Estimated by a model fitted to DFT

[estimated HSE06] 4H-SiC, nearest-neighbor pair of phosphorus replacing a carbon atom and indium on the carbon site (remark: shallow levels aren't counted): +2/+1 charge-state transition energy above the VBM = 0.69 eV
[ML-estimated HSE06] monoclinic HfO2, B_Hf-W_Hf complex: pair binding energy at total charge 0 = 0.67 eV
[estimated HSE06] α-Al2O3, complex of a Br_O substitution and Fe substituting for Al: association energy for Br_O(+1) + Fe_Al(+1) → Br_O–Fe_Al(+2) = 0.13 eV
[ML-r2SCAN] rhombohedral YOF, Fe_Y + V_Y complex, q = -4: migration enthalpy = 2.79 eV
[surrogate r2SCAN] AlN, B on interstitial sites, q = +1, wurtzite: kinetic barrier to long-range diffusion = 1.29 eV
[ML-predicted HSE06] In0.5Ga0.5As, with In and Ga in alternate (001) planes (the real alloy is mostly random), 1NN complex of one Ta atom in place of a host Ga atom with Si on the In sublattice (remark: shallow levels aren't counted): transition level above valence band (+2/+1) = 0.33 eV
[estimated HSE06] zinc-blende AlAs, interstitial F next to interstitial H (remark: shallow levels aren't counted): position of the 0/-2 level above the VBM = 1.72 eV
[estimated HSE06] hexagonal La2O3 [P-3m1], 1NN complex of the V_O defect with As substituting for O (remark: shallow levels aren't counted): +1/0 level relative to the VBM = 4.14 eV
[ML-predicted HSE06] silicon, Cl on Si's site next to Ge on Si's site: binding energy (positive if they attract) (Cl_Si(+3) + Ge_Si(0) → Cl_Si–Ge_Si(+3)) = 0.14 eV
[ML-HSE06] zircon, ZrSiO4, F_i interstitial beside a molybdenum atom occupying a zirconium site (remark: shallow levels aren't counted): +1/0 ionization level above the VBM = 3.06 eV
[surrogate HSE06] wurtzite GaN, Mg on Ga's site next to Se on N's site: Fermi-level-dependent binding energy at mid-gap = 0.62 eV
[surrogate HSE06] InGaZnO4 [P2/m], Mg_In substitution next to Te at an O site, an ordered alloy: charge-conserving binding energy for Mg_In(-1) + Te_O(+4) → Mg_In–Te_O(+3) = 2.4 eV
[ML-predicted r2SCAN] GaAs [F-43m], migration of interstitial tantalum, zinc-blende, charge +5: diffusion barrier = 2.28 eV
[estimated HSE06] C [Fd-3m], extra H atom between lattice sites adjacent to one Mn atom in an interstitial position: binding energy of the complex formed via H_i(-1) + Mn_i(+1) → H_i–Mn_i(0) = 3.49 eV
[ML-estimated HSE06] monoclinic ZrO2, interstitial F next to interstitial Ni (remark: shallow levels aren't counted): transition level below conduction band (-1/-2) = 0.01 eV
[ML-estimated HSE06] 2H-WS2 [P63/mmc], Nb-on-W substitution directly beside a single Ga atom replacing W: binding energy in the neutral charge state = 0.13 eV
[surrogate HSE06] rutile GeO2, first-neighbour pair formed by Br on the O sublattice and an extra H atom between lattice sites: fixed-charge binding energy for Br_O(+1) + H_i(+1) + 2 e⁻ → Br_O–H_i(0) = -0.2 eV